* K5Pr4Si4O16F in I-4, no. 82: ML-r²SCAN longitudinal elastic wave velocity (vl) 6.0 km/s